crystal, method, result
Pd₄Se(001) (P4̄2₁c)/Ni₃P(110) (I4̄) stack, ML-r²SCAN+rVV10, work function of Pd₄Se minus that of Ni₃P -0.13 eV
Pd₂Si(0001) (P6̄2m)/Ta(110) (Im3̄m) stack, ML-r²SCAN+rVV10, work function of Pd₂Si minus that of Ta -0.37 eV
Li(110) (Im3̄m)/NbP(001) (I4₁md) stack, ML-r²SCAN+rVV10, work function of Li minus that of NbP -1.04 eV
HoMg(100) (Pm3̄m)/V(110) (Im3̄m) stack, ML-r²SCAN+rVV10, work function of HoMg minus that of V -1.87 eV
NdMg₂(100) (Fd3̄m)/MgAu(111) (Pm3̄m) stack, ML-r²SCAN+rVV10, work function of NdMg₂ minus that of MgAu -1.24 eV
TiTe₂(0001) (P3̄m1)/NiSb(101̄1) (P6₃/mmc) stack, ML-r²SCAN+rVV10, work function of TiTe₂ minus that of NiSb 0.55 eV
TiAl(001) (P4/mmm)/Nb₃Al₂C(100) (P4₁32) stack, ML-r²SCAN+rVV10, work function of TiAl minus that of Nb₃Al₂C 0.54 eV
Aem2 Ta3S2(010) on Im-3m Fe(100), ML-r²SCAN+rVV10, work function of Ta₃S₂ minus that of Fe 1.20 eV
TaNi₂(110) (I4/mmm)/Pt₂Si(101) (I4/mmm) stack, ML-r²SCAN+rVV10, work function of TaNi₂ minus that of Pt₂Si -0.20 eV
"Pm-3m ThRh3(100) on Im-3m Nb(100), fit 4", ML-r²SCAN+rVV10, work function of ThRh₃ minus that of Nb 1.26 eV
"La(0001) (P6₃/mmc)/TiSi₂(010) (Cmcm) stack, coincidence cell 2", ML-r²SCAN+rVV10, work function of La minus that of TiSi₂ -2.13 eV
Pt(110) (Fm3̄m)/CuAl₂(110) (I4/mcm) stack, ML-r²SCAN+rVV10, work function of Pt minus that of CuAl₂ 1.00 eV
TiN(100) (Fm3̄m)/Co₂FeAl(111) (Fm3̄m) stack, ML-r²SCAN+rVV10, work function of TiN minus that of Co₂FeAl -1.21 eV
Cu₂SnTe₃(101) (Imm2)/MnIr(110) (P4/mmm) stack, ML-r²SCAN+rVV10, work function of Cu₂SnTe₃ minus that of MnIr -0.34 eV
P63/mmc Mg(0001) on P4/nmm InBi(001), ML-r²SCAN+rVV10, work function of Mg minus that of InBi -0.57 eV
"Im-3m W(110) on Pm-3m TaIr3(110), fit 2", ML-r²SCAN+rVV10, work function of W minus that of TaIr₃ 0.36 eV
In(101) (I4/mmm)/NiSi(001) (Pnma) stack, ML-r²SCAN+rVV10, work function of In minus that of NiSi -0.61 eV
ZrPtGe(001) (Pnma)/ThNi₂(101̄0) (P6/mmm) stack, ML-r²SCAN+rVV10, work function of ZrPtGe minus that of ThNi₂ -0.06 eV
Ta(110) (Im3̄m)/TaN(100) (Fm3̄m) stack, ML-r²SCAN+rVV10, work function of Ta minus that of TaN 1.93 eV
Ta₂N(112̄1̄) (P3̄1m)/HfB₂(101̄1) (P6/mmm) stack, ML-r²SCAN+rVV10, work function of Ta₂N minus that of HfB₂ -0.03 eV
R-3m SrSn2As2(0001) on I4/mmm TiAl3(001), ML-r²SCAN+rVV10, work function of SrSn₂As₂ minus that of TiAl₃ -0.53 eV
"Fm-3m Pt(111) on P63/mmc Mg(10-10), fit 2", ML-r²SCAN+rVV10, work function of Pt minus that of Mg 2.19 eV
YSi(111) (Cmcm)/Y₂C(0001) (R3̄m) stack, ML-r²SCAN+rVV10, work function of YSi minus that of Y₂C -0.39 eV
ScSi(010) (Cmcm)/W(110) (Im3̄m) stack, ML-r²SCAN+rVV10, work function of ScSi minus that of W -2.29 eV
Cmmm BiTi8O7(010) on P42/mnm MoO2(001), ML-r²SCAN+rVV10, work function of BiTi₈O₇ minus that of MoO₂ -1.19 eV
Sm(0001) (P6₃/mmc)/LaZn(100) (Pm3̄m) stack, ML-r²SCAN+rVV10, work function of Sm minus that of LaZn -0.90 eV
R-3m LiPb(11-20) on C2/m TaSb2(20-1), ML-r²SCAN+rVV10, work function of LiPb minus that of TaSb₂ -1.17 eV
CuS(0001) (P6₃/mmc)/Ru(101̄0) (P6₃/mmc) stack, ML-r²SCAN+rVV10, work function of CuS minus that of Ru -1.00 eV
Hf(0001) (P6₃/mmc)/TaSi₂(0001) (P6₄22) stack, ML-r²SCAN+rVV10, work function of Hf minus that of TaSi₂ 0.36 eV
Co₂Al₉(001) (P2₁/c)/LaMg₃(100) (Fm3̄m) stack, ML-r²SCAN+rVV10, work function of Co₂Al₉ minus that of LaMg₃ 1.13 eV
YZn(100) (Pm3̄m)/La(100) (Fm3̄m) stack, ML-r²SCAN+rVV10, work function of YZn minus that of La 1.60 eV
I41/amd MoB(001) on P63/mmc AuSn(10-10), ML-r²SCAN+rVV10, work function of MoB minus that of AuSn 0.35 eV